* TaNb3Ga4Ge4 [Fdd2]: ML-r2SCAN meta-GGA compression modulus 154 GPa
* Mg2GeO4 [Fd-3m], Cu on Mg's site: ML-HSE06 hybrid DFT (remark: further charges may be stable) acceptor ionization energy (0/-) 4.03 eV
* Cs3K4Rb2B3O9 [C2]: ML-r2SCAN meta-GGA compression modulus 31.2 GPa
* amorphous Si45P55: ML-r²SCAN+rVV10 (remark: a learned potential made the glass) mass density (ρ) 2.97 g/cm³
* a-HfO2 with a crystalline Hf3WC4 overlayer: ML-r2SCAN meta-GGA (remark: a learned potential made the glass) unrelaxed work of separation 2.05 J m-2
* Mn7Fe(411) surface [Im-3m]: ML-r2SCAN meta-GGA specific surface energy 1.88 J m-2
* Be2RhPt6 [C2/m]: ML-r2SCAN meta-GGA estimated E_gap 0.00 eV
* non-crystalline AlBNH (atomic ratio Al:B:N:H = 20:14:17:49, 2.153 g/cm3): ML-r²SCAN+rVV10 (remark: a learned potential made the glass) energy of formation ΔEf -0.56 eV/atom
* InBiIr2Au2 [Cmmm]: ML-r2SCAN meta-GGA plasma frequency ωp 4.36 eV
* a-SiO2/(P,U)Ox/a-HfO2 (P:U = 50:50 in the interlayer): ML-r2SCAN meta-GGA (remark: a learned potential made the glass; this method failed a lab check; the HfO2 is largely crystalline) ΔVth -0.452 V
* NaCuThS3(131) surface [Cmcm]: ML-r2SCAN meta-GGA ionization potential (IP) 4.80 eV
* non-crystalline Si–Al–Y–O–N (21.9 at.% Si, 14.3 at.% Al, 1.5 at.% Y, 51.7 at.% O and 10.6 at.% N): ML-r2SCAN meta-GGA (remark: a learned potential made the glass) estimated gap with tail states 3.78 eV
* Ba6SnNb4O18 [R-3m], N_O center: ML-HSE06 hybrid DFT (remark: further charges may be stable) acceptor ionization energy (0/-) 1.64 eV
* Y2Mg2Sn2Te [I4/mmm]: ML-HSE06 hybrid DFT estimated E_gap 0.00 eV
* PdTaGaAl [Pmmm]: ML-r2SCAN meta-GGA plasma frequency ωp 5.07 eV
* Rb2Te2Ge2O7 [P-3m1]: ML-r2SCAN meta-GGA effective mass (holes) 3.9 mₑ